A fitted model's guesses for known or invented materials (not first-principles results)

crystal & symmetry & system & functional & remark & result \\
\hline
CaPt$_{3}$O$_{6}$ & C2/m & - & ML-HSE & - & electronic part of the relative permittivity (ε$_{el}$) 5.83 \\
P63/mmc Ru2B3(10-12) on Aea2 Si2CN4(100) & - & - & ML-r2SCAN+rVV10 with HSE06 band edges & this method failed a lab check & n-type barrier height 3.28 eV \\
CrLaN3 & P1 & - & ML-r2SCAN+U & - & electron band mass 1.94 m_e \\
W & - & Ti as a dilute alloying solute & ML-r²SCAN & - & solution energy referenced to the solute's elemental chemical potential -0.75 eV \\
SrPt$_{4}$Bi & F$\bar{4}$3m & - & ML-HSE & - & predicted energy gap 0.00 eV \\
AsS & Pnnm & $\mathrm{S_{i}}$ diffusion, path: the easiest & ML-r2SCAN on a learned potential's paths & - & migration barrier 0.46 eV \\
BaY$_{2}$Ga & Pnma & (101) face & ML-r2SCAN+rVV10 & - & workfunction 2.51 eV \\
Tl$_{2}$GdP$_{2}$S$_{7}$ & P$\bar{1}$ & - & ML-r2SCAN and r2SCAN+rVV10 & - & electronic part of the relative permittivity (ε$_{el}$) 5.66 \\
CeNiGe2 & Cmcm & (111) surface & ML-r²SCAN & - & E$_{ads}$(F) from r2SCAN -1.87 eV \\
(ZrO$_{2}$)$_{0.38}$(GeO$_{2}$)$_{0.35}$(TiO$_{2}$)$_{0.27}$ glass & - & - & ML-r2SCAN with HSE06's shift & a learned potential made the glass; this method failed a lab check & predicted Tauc optical gap 4.49 eV \\
Cs2CeBr6 & Fm-3m & - & ML-r2SCAN+U+rVV10 & - & hole mass 2.37 m_e \\
RbNa$_{2}$AuO$_{2}$ & Pnnm & (100) face, from the bulk band edges & ML-HSE & - & VBM depth below vacuum 3.63 eV \\
Y2TiSnO6 & R-3 & - & ML-HSE & - & predicted energy gap 2.67 eV \\
CaZrO$_{3}$/KTaO$_{3}$ interface, (001) orientation, at the in-plane lattice constant of BaTiO$_{3}$ & - & - & an ML model of a dielectric-dependent hybrid+SOC & this method failed a lab check & barrier height for holes going from CaZrO$_{3}$ to KTaO$_{3}$ -0.27 eV \\
CsTl5Se2Cl6 & P4/ncc & - & ML-HSE & - & predicted energy gap 2.22 eV \\
HfC on InAs(001) & - & - & ML-r²SCAN & - & γ$_{int}$ 0.83 J m⁻² \\
AlGaSb (50% Al)/In$_{0.1875}$Al$_{0.8125}$P$_{0.25}$Sb$_{0.75}$ interface, (110) orientation, at the in-plane lattice constant of AlAs$_{0.6875}$Sb$_{0.3125}$ & - & - & ML-HSE06+SOC & this method failed a lab check & barrier height for electrons going from Al$_{0.5}$Ga$_{0.5}$Sb to In$_{0.1875}$Al$_{0.8125}$P$_{0.25}$Sb$_{0.75}$ -0.06 eV \\
TcGe$_{2}$W$_{3}$Au$_{6}$ & Cm & - & ML-GW (G₀W₀@HSE06) & - & predicted energy gap 0.24 eV \\
cubic InAs (100)/cubic SnTe (100) heterojunction, fit 4 & - & - & ML-r2SCAN+rVV10 with HSE06 band edges & - & barrier height for holes going from InAs to SnTe -0.68 eV \\
Ag$_{3}$In/AlN (0001) Schottky contact & - & - & ML-r2SCAN with HSE06 band edges & this method failed a lab check & n-type barrier height 2.10 eV \\
SrTi(PO$_{4}$)$_{2}$ & C2/c & - & ML-HSE & - & electronic part of the relative permittivity (ε$_{el}$) 3.11 \\
NiBi$_{2}$/InGaP$_{2}$ (001) Schottky contact & - & - & ML-r2SCAN with HSE06 band edges & this method failed a lab check & n-type barrier height 0.93 eV \\
Zn$_{0.1875}$Cd$_{0.125}$Mg$_{0.6875}$S/Zn$_{0.1875}$Mg$_{0.8125}$S$_{0.5625}$Se$_{0.4375}$ interface, (001) orientation, at the in-plane lattice constant of InAs & - & - & ML-HSE06+SOC & this method failed a lab check & barrier height for electrons going from Zn$_{0.1875}$Cd$_{0.125}$Mg$_{0.6875}$S to Zn$_{0.1875}$Mg$_{0.8125}$S$_{0.5625}$Se$_{0.4375}$ 0.16 eV \\
BaSn$_{0.5}$Ti$_{0.5}$O$_{3}$/KTaO$_{3}$ interface, (001) orientation, at the in-plane lattice constant of SrTiO$_{3}$ & - & - & an ML model of a dielectric-dependent hybrid+SOC & this method failed a lab check & barrier height for holes going from BaSn$_{0.5}$Ti$_{0.5}$O$_{3}$ to KTaO$_{3}$ 0.02 eV \\